Within ML-r²SCAN+rVV10, CaHf2ZrC5 (I4mm) is found to have a bulk modulus K of 170 GPa.

Within ML-r²SCAN, Rb2KRhF6 (Fm-3m) is found to have an εs of 6.17.

Within ML-r²SCAN+rVV10, amorphous Ge29Sn53Te18 (remark: a learned potential made the glass) is found to have a mass per unit volume of 5.84 g cm⁻³.

the CoYO3 (01-12) surface (R-3) was studied in ML-r²SCAN+U, where its VBM depth below vacuum equals 4.57 eV.